* Cd₅TeSe₄ (P3m1, no. 156): ML-r2SCAN+rVV10 electron mass (in the ab plane) 0.112 m_e
* RbNiI₃ (P6₃/mmc, no. 194): ML-r2SCAN+U+rVV10 electron mass (in the ab plane) 3.9 m_e
* S₁₂H₃₀BrKN₆O₆ (R-3, no. 148): ML-r2SCAN+rVV10 electron mass (in the ab plane) 1.47 m_e
* Rb2NaScCl6 (R-3m): ML-r2SCAN+rVV10 electron mass (in the ab plane) 5.2 m_e
* Cs₃TbSb₂O₆ (P-3m1, no. 164): ML-r2SCAN electron mass (in the ab plane) 0.93 m_e
* SiP₂O₆F₂ (P-3m1, no. 164): ML-r2SCAN+rVV10 electron mass (in the ab plane) 0.55 m_e
* KTbS₄ (P4/nbm, no. 125): ML-r2SCAN+rVV10 electron mass (in the ab plane) 0.46 m_e
* ThHSeI (R3m, no. 160): ML-r2SCAN+rVV10 electron mass (in the ab plane) 1.43 m_e